Rough figures, taken from calculations and perturbed at random.

The approximate HSE06 hybrid DFT data give the valence-band offset (AlAs minus GaAs) for the interface between AlAs and the GaAs(001) substrate as -0.5 eV.
Here the ideal work of separation for trigonal SiO2(01-11) on monoclinic TiS3(001) is given by approximate r2SCAN+rVV10 as 1.07 J m⁻².
[approximate r2SCAN meta-GGA] The maximum E_saddle among steps that move the dopant for vacancy-assisted diffusion of substitutional rhenium on platinum sites in Pt (Fm-3m, cubic, fcc) is about 3.57 eV.
For Cu migration by the vacancy mechanism in TaC (Fm-3m, rock-salt, on Ta's site, paired with a vacancy of Ta), we find the approximate r2SCAN meta-GGA migration barrier in all three dimensions to be about 3.48 eV.
Estimated upper bound for the barrier height of long-range 3-D migration for interstitial palladium (Pd_i) diffusion in OSn (P4/nmm, tetragonal, tetragonal, charge state 0) (approximate r2SCAN meta-GGA): 2.43 eV.
We report the approximate HSE06 hybrid DFT pairing energy (positive = bound) for Fermi energy at the valence band edge for the complex formed by a carbon-on-silicon substitution and a boron-on-silicon substitution in zincblende GeSi (an ordered alloy) (remark: B_Si–C_Si(-1) can rearrange into a lower defect; B_Si(-1) can rearrange into a lower defect; C_Si(0) can rearrange into a lower defect) as -0.3 eV.
If approximate r2SCAN (Ansatz, on VASP's structure, k points: 4) is used for the boron impurity occupying silicon site 1 in plane 2, surrounded by 4 Si, at an amorphous Ti0.50Si0.50 contact on silicon (sample 14), the resulting segregation energy with respect to a bulk site is about -0.6 eV.
The entry for a crystalline HfN electrode on amorphous HfSiO4, with 4.5 interfacial O atoms per nm² (remark: a learned potential made the glass) records the approximate r2SCAN meta-GGA unrelaxed work of adhesion as 3.4 J m⁻².
We report the approximate r2SCAN (VASP, on a learned potential's structure, cutoff ev: 450, mesh ang: 32) grain boundary segregation energy per defect for a Σ3(112) grain boundary in Cu with S at interstitial site 1, O at interstitial site 2 and substitutional O at the tight site as -1.0 eV.
Method: approximate HSE06 + spin-orbit coupling; property: valence-band offset (first layer minus the second layer); structure: the junction between In0.25Al0.625Ga0.125As and GaAs0.1875P0.1875Sb0.625, pseudomorphic on InP(001); value: -0.69 eV.
Checked the approximate r2SCAN meta-GGA grain boundary segregation energy per defect for a Σ13(510) grain boundary in molybdenum with nitrogen segregated to interstitial site 1 and got about -1.74 eV.
The predicted conduction-band offset (top layer minus the bottom layer) for BiOCl/SnS bilayer, using approximate r2SCAN+rVV10 with HSE06 band edges, is -1.8 eV.
When the junction between InGaAs (75% In) and InAsP (93.75% P), pseudomorphic on InP(001) is treated with approximate HSE06 + spin-orbit coupling, the conduction-band offset (second layer minus the first layer) is 0.43 eV.
Note that the approximate r2SCAN+rVV10 with HSE06 band edges conduction-band offset (top layer minus the bottom layer) for Mo0.5W0.5Te2 on PtSe2 is about 0.1 eV.
Note on vacancy-assisted diffusion of substitutional manganese on tantalum sites in NTa (P-6m2, hexagonal, WC-type): migration energy in the (0 0 1) plane with approximate r2SCAN meta-GGA is about 4.07 eV.
Q: What is the approximate r2SCAN meta-GGA upper bound for the barrier height of long-range 3-D migration for interstitial titanium (Ti_i) diffusion in HfO4Zr (Pc, monoclinic, ordered ferroelectric, charge state +4) (remark: The lowest form's or the saddle's largest moves, in the smaller cell and then in HSE06, add up to over 0.8 Å, so HSE06's value is less sure)? A: 3.4 eV.
We report the approximate r2SCAN+rVV10 with HSE06 band edges conduction-band offset (top layer minus the bottom layer) for Mo0.5W0.5S2/ZrSe2 bilayer as 0.76 eV.
With approximate r2SCAN meta-GGA, the ΔE vs. main interface site (As site, In0.5Ga0.5As atomic layer 1) for O in place of As at the interface of In0.5Al0.5As on In0.5Ga0.5As(001) (1.44×10¹⁴ per cm²) is about 0.43 eV.
